Machine-learning estimates, not calculations

With surrogate hybrid DFT (HSE06), we obtain for a nearest-neighbor Be_{Si}–Ti_{C} pair in 4H-CSi (remark: shallow levels aren't counted) a (-/2-) CTL above the VBM of 2.38 eV. Calculations on a nearest-neighbor As_{O}–Ti_{Hf} pair in polar orthorhombic HfO2 in Pca21 with ML-hybrid DFT (HSE06) yield a pairing energy (energy released on pairing) for (As_{O}–Ti_{Hf})• from As_{O}• + Ti_{Hf}× of 1.05 eV.